Machine-learning estimates, not calculations

β-Si3N4, Ti_Si-Zr_Si pair by estimated HSE06 (remark: shallow levels aren't counted) => transition level above valence band (-2/-3) 5.52 eV
cubic In2O3, S replacing an O atom paired with Si substituting for O by ML-predicted HSE06 (remark: shallow levels aren't counted) => ε(+1/0) above the valence band maximum 2.22 eV